| Crystal | Space group | Theory | Result |
|---|---|---|---|
| LaY2Ni2Sn7 | I4mm | ML-r2SCAN | ρ·λ 24.1 ×10⁻¹⁶ Ω m² |
| Ca2RuB10 | Pbam | ML-r2SCAN | Poisson ratio (ν) 0.219 |